# Predictions of a model fitted to DFT for known or invented materials (not calculations)

WN/GaAs (110) interface
functional: ML-r2SCAN with HSE06 band edges
remark: this method failed a lab check
Schottky barrier height for electrons: 0.47 eV

LaSn<sub>3</sub>/ZnSe (001) interface
functional: ML-r2SCAN with HSE06 band edges
remark: this method failed a lab check
Schottky barrier height for electrons: 0.57 eV

PtGa2 on Si(111), with segregated H
functional: ML-r2SCAN with HSE06 band edges
remark: this method failed a lab check
Schottky barrier height for electrons: 0.72 eV

ScNi<sub>2</sub>/AlN (10-10) interface
functional: ML-r2SCAN with HSE06 band edges
remark: this method failed a lab check
Schottky barrier height for electrons: 2.82 eV

PdGa<sub>5</sub>/GaN (10-10) interface
functional: ML-r2SCAN with HSE06 band edges
remark: this method failed a lab check
Schottky barrier height for electrons: 1.08 eV

TaMoN on GaN(000-1)
functional: ML-r2SCAN with HSE06 band edges
remark: this method failed a lab check
Schottky barrier height for electrons: 0.97 eV

Y5Si3 on GaSb(001)
functional: ML-r2SCAN with HSE06 band edges
remark: this method failed a lab check
Schottky barrier height for electrons: 0.16 eV

ErGa<sub>3</sub>/AlGaAs<sub>2</sub> (110) interface
functional: ML-r2SCAN with HSE06 band edges
remark: this method failed a lab check; 4f levels left out
Schottky barrier height for electrons: 0.85 eV

IrTe2 on GaN(10-10)
functional: ML-r2SCAN with HSE06 band edges
remark: this method failed a lab check
Schottky barrier height for electrons: 1.50 eV

NbPd3 on In2AsP(110)
functional: ML-r2SCAN with HSE06 band edges
remark: this method failed a lab check
Schottky barrier height for electrons: -0.04 eV

MnCoSi/ZnO (0001) interface
functional: ML-r2SCAN with HSE06 band edges
remark: this method failed a lab check
Schottky barrier height for electrons: -0.22 eV

Ni<sub>3</sub>Ge/c-BN (001) interface
functional: ML-r2SCAN with HSE06 band edges
remark: this method failed a lab check
Schottky barrier height for electrons: 3.47 eV

Ir2Si on H-terminated diamond(001)
functional: ML-r2SCAN with HSE06 band edges
remark: this method failed a lab check
Schottky barrier height for electrons: 4.91 eV

LaGa<sub>2</sub>/BP (001) interface
functional: ML-r2SCAN with HSE06 band edges
remark: this method failed a lab check
Schottky barrier height for electrons: 0.91 eV

V<sub>3</sub>Si/β-Ga<sub>2</sub>O<sub>3</sub> (001) interface
functional: ML-r2SCAN with HSE06 band edges
remark: this method failed a lab check
Schottky barrier height for electrons: 0.06 eV

VP/ZnO (10-10) interface
functional: ML-r2SCAN with HSE06 band edges
remark: this method failed a lab check
Schottky barrier height for electrons: -0.05 eV

FeGe/Ge (001) interface
functional: ML-r2SCAN with HSE06 band edges
remark: this method failed a lab check
Schottky barrier height for electrons: 0.57 eV

PdGa/AlGaAs<sub>2</sub> (110) interface
functional: ML-r2SCAN with HSE06 band edges
remark: this method failed a lab check
Schottky barrier height for electrons: 1.03 eV

Mo<sub>2</sub>N/ZnO (10-10) interface
functional: ML-r2SCAN with HSE06 band edges
remark: this method failed a lab check
Schottky barrier height for electrons: 0.01 eV

Ti3Ir on AlGaSb2(110)
functional: ML-r2SCAN with HSE06 band edges
remark: this method failed a lab check
Schottky barrier height for electrons: 0.36 eV

MoP/ZnO (000-1) interface
functional: ML-r2SCAN with HSE06 band edges
remark: this method failed a lab check
Schottky barrier height for electrons: -0.24 eV

Sc<sub>5</sub>Sn<sub>3</sub>/Si (001) interface, with segregated S
functional: ML-r2SCAN with HSE06 band edges
remark: this method failed a lab check
Schottky barrier height for electrons: 0.16 eV

YIn<sub>3</sub>/Si (111) interface, with segregated Ge
functional: ML-r2SCAN with HSE06 band edges
remark: this method failed a lab check
Schottky barrier height for electrons: 0.30 eV

ScNi<sub>2</sub>/diamond (110) interface
functional: ML-r2SCAN with HSE06 band edges
remark: this method failed a lab check
Schottky barrier height for electrons: 4.17 eV

TaAl<sub>3</sub>/Ga<sub>2</sub>AsP (001) interface
functional: ML-r2SCAN with HSE06 band edges
remark: this method failed a lab check
Schottky barrier height for electrons: 0.85 eV

MgCu<sub>2</sub>/β-Ga<sub>2</sub>O<sub>3</sub> (100) interface
functional: ML-r2SCAN with HSE06 band edges
remark: this method failed a lab check
Schottky barrier height for electrons: 0.21 eV

AuPb<sub>2</sub>/4H-SiC (000-1) interface
functional: ML-r2SCAN with HSE06 band edges
remark: this method failed a lab check
Schottky barrier height for electrons: 1.55 eV

LaPt5 on AlN(10-10)
functional: ML-r2SCAN with HSE06 band edges
remark: this method failed a lab check
Schottky barrier height for electrons: 3.29 eV

Au<sub>3</sub>Zn/H-terminated diamond (001) interface
functional: ML-r2SCAN with HSE06 band edges
remark: this method failed a lab check
Schottky barrier height for electrons: 4.91 eV

YC2 on β-Ga2O3(001)
functional: ML-r2SCAN with HSE06 band edges
remark: this method failed a lab check
Schottky barrier height for electrons: -0.03 eV

ScCu<sub>2</sub>Ga/SiGe (110) interface
functional: ML-r2SCAN with HSE06 band edges
remark: this method failed a lab check
Schottky barrier height for electrons: 0.50 eV

PdSn<sub>4</sub>/c-BN (110) interface
functional: ML-r2SCAN with HSE06 band edges
remark: this method failed a lab check
Schottky barrier height for electrons: 2.25 eV